Machine-learning estimates for real and hypothetical materials (not first-principles results)

| Formula | Symmetry | Case | Functional | Remark | Result |
|---|---|---|---|---|---|
| interface between silver(001) and Al-terminated lithium aluminate (101) | - | - | ML-r²SCAN+rVV10 | this method failed a lab check | work of interfacial separation per unit area 0.97 J/m² |
| La2Th2O7 (lanthanum thorium oxide) | #166 | - | ML-r²SCAN | without LO-TO splitting | highest Γ-point phonon frequency 568 cm-1 |
| Rb2Pd3S4 (rubidium palladium sulfide) | #69 | interstitial H | an ML model of the study of a defect (r²SCAN, against HSE06's band edges, with one trapped carrier's self-interaction removed) | further charges may be stable | ΔHf of the defect at EF = E_VBM + Eg/2 in its most favorable growth limit 1.61 eV |
| amorphous Zr31As41S28 | - | - | ML-r²SCAN+rVV10 | a learned potential made the glass | ρ 5.01 g/cm^3 |
| AlTaO4 (aluminium tantalate) | #109 | interstitial Ca | an ML model of the study of a defect (r²SCAN, against HSE06's band edges, with one trapped carrier's self-interaction removed) | further charges may be stable | ΔHf of the defect at EF = E_VBM + Eg/2 in its most favorable growth limit 2.29 eV |
| Ba2P2TeO9 | #2 | - | ML-r²SCAN+rVV10 | - | me* 2.24 m₀ |
| Ni2GeP | #61 | - | ML-r²SCAN | - | B0 157 GPa |
| NaBa3RuS6 (sodium barium ruthenium sulfide) | #167 | - | ML-r²SCAN | without LO-TO splitting | highest Γ-point phonon frequency 341 cm-1 |
| interface between CuZn(110) and tantalum carbide (110) | - | - | ML-r²SCAN+rVV10 | this method failed a lab check | work of interfacial separation per unit area 3.44 J/m² |
| Ta8O (tantalum oxide) | #136 | - | ML-r²SCAN, quasi-harmonic to first order | - | average linear CTE at 300 K (r2SCAN) 5.8 ppm/°C |
| Fe8Zn2N3 | Cmmm | - | ML-r²SCAN | - | rigidity modulus 80 GPa |
| MgBeSn2Sb4 (magnesium beryllium tin antimonide) | #82 | - | ML-HSE | - | optical dielectric constant 12.7 |
| amorphous (HfO2)0.72(Ta2O5)0.143(TiO2)0.137 | - | - | ML-r²SCAN+rVV10 | a learned potential made the glass | ρ 8.46 g/cm^3 |
| CdZnTe2(001) covered by RhGa | - | - | ML-r²SCAN with HSE06 band edges | this method failed a lab check | n-type SBH 0.72 eV |
| Na2ZnSiSe3S | #7 | - | ML-r²SCAN+rVV10 | - | estimated E_gap 3.00 eV |
| intermetallic Cr3MnRh4(103) | #139 | - | ML-GGA-PBEsol | - | surface energy 2.90 J/m² |
| Si0.6875Ge0.3125/In0.6875Ga0.3125P on AlAs0.125P0.875(001) | - | - | ML-HSE06+SOC | this method failed a lab check | conduction band offset ΔEc (positive if lower in the first layer) 0.21 eV |
| amorphous (SiO2)0.807(B2O3)0.091(Al2O3)0.045(CaO)0.057 | - | - | ML-r²SCAN | a learned potential made the glass | DC dielectric constant 4.35 |
| Ta2ZnNi4 | C2/m | - | ML-GGA-PBEsol | - | B0 220 GPa |
| Rb3OF | Cccm | - | ML-r²SCAN+rVV10 | - | me* 0.43 m₀ |
| crystalline IrPt gate on amorphous alumina | - | - | ML-r²SCAN | a learned potential made the glass; this method failed a lab check | effective work function (EWF) 5.55 eV |
| BeCo3N4 (beryllium cobalt nitride) | #121 | (112) surface | ML-r²SCAN | - | work function φ 5.21 eV |
| amorphous Si0.68B0.32O1.479N0.241 | - | - | ML-r²SCAN | a learned potential made the glass | DC dielectric constant 4.05 |
| Y3As2Al | #71 | - | ML-GGA-PBEsol | - | electrical resistivity at 300 K 28.8 μΩ-cm |